Estimated by a model fitted to DFT

surrogate HSE06 predicts that the Be interstitial directly beside the Sr_Hf substitutional defect in polar orthorhombic HfO2 has a binding energy of the neutral pair of 7.37 eV.

surrogate HSE06 predicts that the nearest-neighbour pair of the Ga_Si substitutional defect and substitutional Lu on the C site in 4H-SiC has an equilibrium binding energy at mid-gap of 1.01 eV.